Machine-learning estimates, not calculations

ML-HSE06 run on 3C-SiC (F-43m), vanadium (V, which isn't a vacancy) on Si's site next to interstitial Ni (remark: shallow levels aren't counted) finished: (0/−1) defect level above the top of the valence band = 1.95 eV
ML-estimated HSE06 run on CuAu-type InGaAs2, single In interstitial adjacent to one Mo atom in place of a host In atom, an ordered alloy (remark: shallow levels aren't counted) finished: position of the +2/+1 level above the VBM = 0.31 eV
ML-predicted HSE06 run on germanium, nearest-neighbor pair of a Li interstitial and S in place of one Ge atom finished: fixed-charge binding energy for S_Ge(0) + Li_i(+1) → S_Ge–Li_i(+1) = 0.61 eV
estimated r2SCAN run on NiSi, Co on Si moving with a neighbouring V_Si, orthorhombic finished: rate-limiting migration barrier = 1.74 eV
ML-predicted HSE06 run on HfZrO4 (Pc), In_Zr-Hf_i complex, an ordered alloy finished: binding energy when E_F lies at the host's own trapped hole's level = 0.7 eV
ML-estimated HSE06 run on BN, Pd in interstitial configuration with charge +2, hexagonal finished: rate-limiting migration barrier = 0.43 eV
ML-r2SCAN run on ZrO2, interstitial In [+1], tetragonal finished: diffusion barrier = 1.43 eV
estimated HSE06 run on orthorhombic Si2N2O, C on Si's site next to Cl on N's site finished: binding energy with the Fermi level at mid-gap = 1.72 eV